Estimates, from a fitted model

Table. ML-estimated thermal conductivity [W/mK].
Ga2SrGeSe6 0.70
BaBCl5 0.87
Rb3SO2F5 0.55
LiInSe1.5S0.5 3.09
Mg2Ge0.55Si0.45 4.03
SrBZnNbO6 1.76
MgCd2Cr3Ag3Te9 0.66
TeInNi2 19.6
MgYb2O4 4.71
LiN3SrO9 1.39
SnCs4Cl6 0.333
Fe3Mg3SbSi2O14 3.07
Mn4ZrO16 3.14
Ca2GeSe4 1.48
NaLaTeO 2.45
LiY0.24Lu0.76F4 3.80
Mg0.15Fe1.85SiO4 2.95
EuNaSi3O8 3.54
thulium hafnate (Tm2Hf2O7) 1.81
Cd3Mg2As 26.3
Ag4Ge2Te5 0.408
KSe 1.10
Cu3NbS3.5Se0.5 2.84
LuSbSe2O 1.49